1. Cs3KTe2O8 [P-3m1, trigonal], Cs vacancy hopping, ion charge: 2, path: the easiest: ML-HSE06 on a learned potential's paths migration barrier 0.54 eV
2. WB2 on a β-Ga2O3(001) substrate: ML-r2SCAN meta-GGA interface energy 1.92 J/m²